ML estimates for real and hypothetical materials (not first-principles results).

Mn$_2$WGa [Fm$\bar{3}$m, cubic]; ML-r2SCAN; atomization energy per atom with SOC: 4.22 eV per atom